Surrogate-model predictions

At the ML-predicted HSE06 level, the Sr-on-In substitution as a nearest neighbour of N occupying one O site in InGaZnO4 (space group P2/m) (an ordered alloy) shows a binding energy (positive if they attract) (N_O(+4) + Sr_In(-1) → N_O–Sr_In(+3)) of 1.66 eV.
According to ML-HSE06, Te substituting for O beside K replacing a Si atom in α-quartz SiO2 (remark: shallow levels aren't counted) has a ε(-2/-3) measured down from the conduction band edge of 2.54 eV.
According to surrogate HSE06, a Se_O substitution beside substitutional lithium on the zirconium sublattice in monoclinic ZrO2 has a binding energy at E_F = the host's own trapped hole's level of 2.83 eV.
At the estimated HSE06 level, the nearest-neighbour pair of N on the O sublattice and substitutional In on the Ge site in quartz-type GeO2 shows a binding energy at E_F = the conduction band's bottom of -1.2 eV.
At the estimated HSE06 level, Ga on C's site next to interstitial Fe in diamond (C) (remark: shallow levels aren't counted) shows a position of the +1/0 level above the VBM of 2.07 eV.
According to estimated HSE06, the Nb_Mo-Si_Mo complex in bulk 2H-MoS2 (remark: shallow levels aren't counted) has a transition level above valence band (-1/-2) of 0.74 eV.
At the ML-r2SCAN level, diffusing P interstitials in charge state +1 in zinc-blende ZnSe shows a migration energy of 0.73 eV.
At the ML-predicted HSE06 level, Al on Hf's site next to Zn on Hf's site in hafnon, HfSiO4 (remark: shallow levels aren't counted) shows a -2/-3 level below the conduction band minimum of 5.39 eV.
At the ML-HSE06 level, the nearest-neighbour configuration of F occupying one N site and interstitial O in wurtzite GaN shows a binding energy of the pair in charge state 0 of 4.31 eV.
According to ML-predicted r2SCAN, vacancy-assisted Re on Si sites (with V_Si) [+3] in 3C-SiC has a diffusion barrier of 5.44 eV.
At the ML-predicted r2SCAN level, Sr_int carrying total charge +2 in HfZrO4 (space group Pc) (ordered ferroelectric) shows a rate-limiting migration barrier of 1.93 eV.
At the ML-estimated HSE06 level, the Si_B-W_B pair in bulk hexagonal BN shows a binding energy (positive if they attract) (Si_B(+1) + W_B(+1) → Si_B–W_B(+2)) of -0.44 eV.
At the surrogate HSE06 level, the Ta_Zn substitutional defect and Ti occupying one Zn site side by side in zinc-blende ZnS (space group F-43m) (remark: shallow levels aren't counted) shows a CBM-referenced depth of ε(+2/+1) of 1.76 eV.
At the estimated HSE06 level, a nearest-neighbor pair of a Ni_i interstitial and a Cu interstitial in Si-I shows an energy lowering upon pairing, Cu_i(+1) + Ni_i(0) → Cu_i–Ni_i(+1) of 0.12 eV.
At the surrogate HSE06 level, a nearest-neighbor pair of substitutional Te on the O sublattice and C at an O site in β-Ga2O3 shows a binding energy (positive if they attract) (C_O(+4) + Te_O(+2) → C_O–Te_O(+6)) of -1 eV.
According to ML-HSE06, the La_Hf-Na_i complex in monoclinic HfO2 (space group P21/c) has a pair binding energy for a Fermi level at the host's own trapped hole's level of -0.03 eV.